Crystal; Theory; Remark; Result
In₀.₇₅Al₀.₂₅As/InAs₀.₈₇₅Sb₀.₁₂₅ heterojunction, (001) orientation, at the in-plane lattice constant of InAs; ML-HSE06 with spin–orbit coupling; this method failed a lab check; valence band offset (In₀.₇₅Al₀.₂₅As relative to InAs₀.₈₇₅Sb₀.₁₂₅) -0.2 eV
CdTe/ZnTe heterojunction, (001) orientation, at the in-plane lattice constant of GaSb; ML-HSE06 with spin–orbit coupling; this method failed a lab check; valence band offset (CdTe relative to ZnTe) 0.2 eV